Surrogate-model predictions

Q: What does ML-estimated r2SCAN+rVV10 give for α-Po(100) on trigonal SiTe2(01-11)?
A: The work of separation is 0.42 J m-2.

Q: What does ML-estimated r2SCAN+rVV10 give for hexagonal ScTe(10-13) on bcc W(110)?
A: The work of separation is 2.67 J m-2.

Task: estimate the ML-estimated r2SCAN+rVV10 result for trigonal Ag2F(01-11) on cubic ScAuSn(110) (remark: this method failed a lab check: work of separation).
Answer: work of separation 2.56 J m-2

Task: estimate the ML-estimated r2SCAN+rVV10 result for Fm-3m YP(100) on Fddd RuGa2(001) (remark: this method failed a lab check: work of separation).
Answer: work of separation 1.77 J m-2

Q: What does ML-estimated r2SCAN+rVV10 give for hexagonal FeSn(0001) on hexagonal Ti(10-11)?
A: The work of separation is 4.07 J m-2.

Q: What does ML-estimated r2SCAN+rVV10 give for C2/c Bi2Se3O10(11-1) on R-3m RbSmSe2(10-14)?
A: The work of separation is 0.74 J m-2.

Q: What does ML-estimated r2SCAN+rVV10 give for C2/m CuAl(11-2) on P63/mmc V2AlC(10-10)?
A: The work of separation is 2.62 J m-2.

Q: What does ML-estimated r2SCAN+rVV10 give for orthorhombic NiSi(111) on hexagonal AuSn(0001)?
A: The work of separation is 2.54 J m-2.

Task: estimate the ML-estimated r2SCAN+rVV10 result for Os(0001) on TaB(101) (CrB structure) (remark: this method has passed no lab check, and failed one on pairs that react).
Answer: work of separation 5.21 J m-2

Task: estimate the ML-estimated r2SCAN+rVV10 result for P4/mmm CoPt(001) on Pbam Ru5Si3(010).
Answer: work of separation 4.42 J m-2

Task: estimate the ML-estimated r2SCAN+rVV10 result for trigonal Sc2C(0001) on CsCl-type SmRh(111).
Answer: work of separation 2.83 J m-2

Task: estimate the ML-estimated r2SCAN+rVV10 result for delafossite PtCoO2(0001) on fcc Th(111).
Answer: work of separation 6.18 J m-2

Task: estimate the ML-estimated r2SCAN+rVV10 result for Fd-3m Ge(100) on F-43m SiGe(110).
Answer: work of separation 2 J m-2

Q: What does ML-estimated r2SCAN+rVV10 give for bcc Li(100) on cubic HfRu(110)?
A: The work of separation is 2.11 J m-2.

Q: What does ML-estimated r2SCAN+rVV10 give for antifluorite Rh2P(110) on tetragonal Ta2Se(001)?
A: The work of separation is 0.88 J m-2.

Task: estimate the ML-estimated r2SCAN+rVV10 result for Zn(0001) on GaN(10−10) (wurtzite structure) (remark: this method failed its lab check).
Answer: work of separation 1.32 J m-2